Estimated by a model fitted to DFT

surrogate HSE06 hybrid DFT predicts that the P-Li pair (P$_{\mathrm{Si}}$–Li$_{\mathrm{Si}}$) in Si$_{2}$N$_{2}$O (#36) has a binding energy E$_{b}$ ((Li$_{\mathrm{Si}}$-P$_{\mathrm{Si}}$) (q = 0) formed from Li$_{\mathrm{Si}}$ (q = -1) + P$_{\mathrm{Si}}$ (q = +1), positive = bound) of 1.56 eV.
estimated HSE06 hybrid DFT gives the Mo-B pair (Mo$_{\mathrm{B}}$–B$_{\mathrm{N}}$) in hexagonal BN a binding energy E$_{b}$ ((B$_{\mathrm{N}}$-Mo$_{\mathrm{B}}$) (q = +2) formed from B$_{\mathrm{N}}$ (q = 0) + Mo$_{\mathrm{B}}$ (q = +2), positive = bound) of 3.06 eV.
ML-estimated HSE06 hybrid DFT gives an interstitial vanadium atom complexed with C replacing O in tetragonal rutile SnO$_{2}$ a binding energy E$_{b}$ ((C$_{\mathrm{O}}$-vanadium$_{\mathrm{i}}$) (q = +3) formed from C$_{\mathrm{O}}$ (q = +2) + vanadium$_{\mathrm{i}}$ (q = +1), positive = bound) of 0.77 eV.
ML-estimated HSE06 hybrid DFT gives a Zn-vacancy complex (V$_{\mathrm{Ge}}$–Zn$_{\mathrm{Ge}}$) in diamond-cubic Ge (#227) (remark: shallow levels aren't counted) a (−3/−2) CTL above the VBM of 0.64 eV.
ML-estimated HSE06 hybrid DFT predicts that the S-As pair (S$_{\mathrm{C}}$–As$_{\mathrm{Si}}$) in 4H-SiC (remark: shallow levels aren't counted) has a (+1/+2) CTL above the VBM of 1.52 eV.
estimated HSE06 hybrid DFT gives the Y-As pair (Y$_{\mathrm{Ga}}$–As$_{\mathrm{N}}$) in wurtzite GaN (#186) (remark: shallow levels aren't counted) a (+1/+2) CTL above the VBM of 0.12 eV.
estimated HSE06 hybrid DFT gives an interstitial vanadium atom complexed with Zr replacing Al in w-AlN (remark: shallow levels aren't counted) an acceptor ionization energy (−1/0) of 5.03 eV.
surrogate r2SCAN meta-GGA predicts that interstitial B diffusion in bcc Nb (#229) has a migration barrier of 1.12 eV.
surrogate HSE06 hybrid DFT predicts that Sr on Al's site next to interstitial H in alpha-Al2O3 (R-3c) (remark: shallow levels aren't counted) has a (0/+1) CTL above the VBM of 0.82 eV.
ML-r2SCAN meta-GGA gives interstitial Mn diffusion in tetragonal SnO (#129) (q = 0) a migration barrier of 0.62 eV.
ML-estimated HSE06 hybrid DFT gives the P–vacancy pair moving on the O sublattice in rocksalt MgO (#225) (q = 0) a migration barrier of 3.95 eV.
ML-HSE06 hybrid DFT predicts that the N-Li pair (N$_{\mathrm{i}}$–Li$_{\mathrm{i}}$) in zincite (ZnO) has a binding energy E$_{b}$ (Fermi energy at the valence band edge, positive = bound) of -0.62 eV.
ML-predicted r2SCAN meta-GGA gives the C–vacancy pair moving on the Te sublattice in zincblende ZnTe (#216) (q = 0) a migration barrier of 1.93 eV.
ML-HSE06 hybrid DFT gives the C-Y pair (C$_{\mathrm{i}}$–Y$_{\mathrm{Zn}}$) in sphalerite ZnSe a binding energy E$_{b}$ ((Y$_{\mathrm{Zn}}$-C$_{\mathrm{i}}$) (q = +1) formed from Y$_{\mathrm{Zn}}$ (q = +1) + C$_{\mathrm{i}}$ (q = 0), positive = bound) of 0.38 eV.
ML-HSE06 hybrid DFT predicts that the vacancy-Cd pair (V$_{\mathrm{O}}$–Cd$_{\mathrm{In}}$) in ZnGaInO$_{4}$ (#10) (ordered alloy) has a binding energy E$_{b}$ (neutral defects, positive = bound) of 2.49 eV.
ML-HSE06 hybrid DFT gives the O-Al pair (O$_{\mathrm{i}}$–Al$_{\mathrm{Si}}$) in β-Si$_{3}$N$_{4}$ a binding energy E$_{b}$ ((Al$_{\mathrm{Si}}$-O$_{\mathrm{i}}$) (q = +1) formed from Al$_{\mathrm{Si}}$ (q = 0) + O$_{\mathrm{i}}$ (q = +1), positive = bound) of 0.81 eV.
ML-predicted HSE06 hybrid DFT predicts that Pd migration by the interstitial mechanism in GaP (F-43m) (zinc-blende, charge +2) has a migration barrier of 0.87 eV.
ML-estimated HSE06 hybrid DFT gives Cd on Hf's site next to W on Hf's site in HfO2 (Pca21) a binding energy E$_{b}$ ((Cd$_{\mathrm{Hf}}$-W$_{\mathrm{Hf}}$) (q = +2) formed from Cd$_{\mathrm{Hf}}$ (q = 0) + W$_{\mathrm{Hf}}$ (q = +2), positive = bound) of 0.4 eV.
ML-estimated HSE06 hybrid DFT gives the Li-S pair (Li$_{\mathrm{i}}$–S$_{\mathrm{F}}$) in fluorite CaF$_{2}$ a binding energy E$_{b}$ ((S$_{\mathrm{F}}$-Li$_{\mathrm{i}}$) (q = +2) formed from S$_{\mathrm{F}}$ (q = +1) + Li$_{\mathrm{i}}$ (q = +1), positive = bound) of -0.11 eV.
ML-HSE06 hybrid DFT gives interstitial H diffusion in rhombohedral TaLiO$_{3}$ (#161) (q = -1) a migration barrier of 0.74 eV.
estimated HSE06 hybrid DFT gives the Mo-Be pair (Mo$_{\mathrm{Y}}$–Be$_{\mathrm{Y}}$) in C-type Y$_{2}$O$_{3}$ (remark: shallow levels aren't counted) a (−2/−1) CTL above the VBM of 5.1 eV.
ML-estimated r2SCAN meta-GGA predicts that interstitial Fe diffusion in α-quartz GeO$_{2}$ (#152) (q = +1) has a migration barrier of 0.25 eV.
surrogate HSE06 hybrid DFT predicts that Ca on Ga's site next to Cu on Ga's site in zinc-blende GaAs (F-43m) has a binding energy E$_{b}$ (Fermi energy at the valence band edge, positive = bound) of 0.26 eV.
ML-predicted HSE06 hybrid DFT predicts that the H-Cr pair (H$_{\mathrm{i}}$–Cr$_{\mathrm{i}}$) in diamond cubic Si (#227) has a binding energy E$_{b}$ ((Cr$_{\mathrm{i}}$-H$_{\mathrm{i}}$) (q = 0) formed from Cr$_{\mathrm{i}}$ (q = +1) + H$_{\mathrm{i}}$ (q = -1), positive = bound) of 1.61 eV.